Estimates, from a fitted model

# ML-estimated bulk modulus B [GPa]; ML-estimated heat of formation [eV/atom]
CuLi2F4 | 55 -2.65
Mo0.94Pt0.06Si2.067 | 210 -0.43
Al2Li5 | 28 -0.12
Al0.8Fe0.01Co6.31W0.88 | 210 -0.10
GaTi2O | 170 -1.65
Fe8Bi7Ni12Nd21 | 64 -0.42
In7CsSe11 | 27 -0.73
LiN | 47 -0.33
I2InN | 18 -0.12
IrNbCe | 130 -0.60
Pd3MgBa6O9 | 90 -2.35
PbCd2AlF9 | 70 -2.82
cubic Ge7I3 (Im-3m, #229) | 28 -0.12
Zr0.84BaTi0.16O3 | 150 -3.63
CoMg2Sr | 36 -0.01
Tl2Sc3Mg6Sm2 | 52 -0.28
Ga2ScC2 | 140 -0.36
Hf0.92Zr0.08N1.33 | 230 -1.81
Fe3Si2Ag3O10 | 130 -1.79
RbInSi2O6 | 80 -2.73
Zn2Tl8SeI4Br6 | 18 -0.78
Hf5.76Pr0.24CoSb2 (P-62m) | 120 -0.60
GdMoH3CoO7 (Pnma) | 64 -1.93
HoP4 | 72 -0.74